(100) orthorhombic lithium tungstate surface in Cmc2_1 by an ML model of the study of adsorption in HSE06+D4 (starting from r²SCAN's structures) → adsorption energy of H2O by HSE06+D4 -0.94 eV
amorphous silicon-tellurium-selenium (10 at.% Si, 24 at.% Te and 66 at.% Se) by ML-r²SCAN (remark: a learned potential made the glass) → static dielectric constant 13.4
Be(0001) on LaScO3(100) (orthorhombic perovskite structure) by ML-r²SCAN+rVV10 with HSE06 band edges → electron barrier 2.04 eV
Ti3AlC2–Si(110) interface, with Ge segregated at the interface by ML-r²SCAN → interface energy -0.80 J/m²
(112) tetragonal KRbNaBN2 surface in I4mm, from the bulk band edges by ML-HSE06 → ionization potential 2.45 eV
Sc3RhO6 in Ia-3, neutral O vacancy, O-rich by ML-r²SCAN → formation energy 4.43 eV
BaF2(110)–Au(111) interface by ML-r²SCAN+rVV10 (remark: this method failed a lab check) → work of separation 0.38 J/m²
KNbO3/Sr0.5Pb0.5Sn0.5Ge0.5O3, (001) orientation, at the in-plane lattice constant of CaZr0.75Ti0.25O3 by an ML model of a dielectric-dependent hybrid + SOC (remark: this method failed a lab check) → electron barrier from the first layer into the second 0.16 eV
PbIn2I2Br2 in C2/m by ML-r²SCAN+rVV10 → estimated band gap 1.86 eV
(111) orthorhombic Sc6AgAl5 surface in Cmmm by ML-r²SCAN → adsorption energy of O by r2SCAN -3.21 eV
tetragonal Na6ZrO5 in I4mm by ML-r²SCAN → static dielectric constant 8.5
Hf5Ga3 on diamond(110) by ML-r²SCAN with HSE06 band edges (remark: this method failed a lab check) → electron barrier 4.32 eV